Output of a DFT surrogate for materials that may not exist (not calculations):

With ML-r2SCAN with HSE06's shift, we obtain for amorphous As59Ge22Te19 (remark: a learned potential made the glass; this method failed a lab check) a predicted Tauc gap of 0.62 eV.

Calculations on amorphous Ga70Al15Si15 oxide with ML-r2SCAN with HSE06's shift (remark: a learned potential made the glass; this method failed a lab check) yield a predicted Tauc gap of 3.88 eV.

Calculations on amorphous Hf0.55Y0.35Si0.1OxNy (N/(N+O) = 0.62) with ML-r2SCAN with HSE06's shift (remark: a learned potential made the glass; this method failed a lab check) yield a predicted Tauc gap of 3.19 eV.

With ML-r2SCAN with HSE06's shift, we obtain for amorphous Si0.6Al0.31B0.09OxNy (N/(N+O) = 0.18) (remark: a learned potential made the glass; this method failed a lab check) a predicted Tauc gap of 5.89 eV.

With ML-r2SCAN with HSE06's shift, we obtain for amorphous Al49Sn46W5 oxide (remark: a learned potential made the glass; this method failed a lab check) a predicted Tauc gap of 3.47 eV.

With ML-r2SCAN with HSE06's shift, we obtain for amorphous Al11Se24Te65 (remark: a learned potential made the glass; this method failed a lab check) a predicted Tauc gap of 0.66 eV.

With ML-r2SCAN with HSE06's shift, we obtain for amorphous Ca0.56Si0.44OxNy (N/(N+O) = 0.41) (remark: a learned potential made the glass; this method failed a lab check) a predicted Tauc gap of 4.39 eV.

With ML-r2SCAN with HSE06's shift, we obtain for amorphous Al0.7Si0.17Hf0.07Zr0.06O1.65 (remark: a learned potential made the glass; this method failed a lab check) a predicted Tauc gap of 5.81 eV.

With ML-r2SCAN with HSE06's shift, we obtain for amorphous Bi0.5La0.26Sc0.12Ti0.12O1.56 (remark: a learned potential made the glass; this method failed a lab check) a predicted Tauc gap of 3.39 eV.

With ML-r2SCAN with HSE06's shift, we obtain for amorphous Nb0.63Ge0.21Sc0.16OxNy (N/(N+O) = 0.5) (remark: a learned potential made the glass; this method failed a lab check) a predicted Tauc gap of 3.00 eV.

With ML-r2SCAN with HSE06's shift, we obtain for amorphous Ti0.7Ta0.13Pb0.12Hf0.05O1.945 (remark: a learned potential made the glass; this method failed a lab check) a predicted Tauc gap of 3.90 eV.

Calculations on amorphous Hf0.39La0.28Al0.26Ti0.07O1.73 with ML-r2SCAN with HSE06's shift (remark: a learned potential made the glass; this method failed a lab check) yield a predicted Tauc gap of 4.67 eV.

With ML-r2SCAN with HSE06's shift, we obtain for amorphous Al0.69Zr0.31O1.655 (remark: a learned potential made the glass; this method failed a lab check) a predicted Tauc gap of 5.51 eV.

With ML-r2SCAN with HSE06's shift, we obtain for amorphous Y0.64Al0.36O1.5 (remark: a learned potential made the glass; this method failed a lab check) a predicted Tauc gap of 5.51 eV.

With ML-r2SCAN with HSE06's shift, we obtain for amorphous Sb11Nb63Si26 (remark: a learned potential made the glass; this method failed a lab check) a predicted Tauc gap of 2.80 eV.

Calculations on amorphous MgOxNy (N/(N+O) = 0.13) with ML-r2SCAN with HSE06's shift (remark: a learned potential made the glass; this method failed a lab check) yield a predicted Tauc gap of 3.13 eV.